Within ML-DFT-r2SCAN, the (100) face of O10P2S3 (C2/c) is found to have an ionization potential of 7.69 eV.

Within ML-DFT-r2SCAN, the (1-10) face of Al8Cd8MgNa6P16 (P1) is found to have an ionization potential of 4.53 eV.

Within ML-r2SCAN+U, the (302) face of In2O7W2 (P2_1/c) is found to have an ionization potential of 5.54 eV.

Within ML-DFT-r2SCAN, the (1-11) face of Ba2Cl3F13 (P-1) is found to have an ionization potential of 7.92 eV.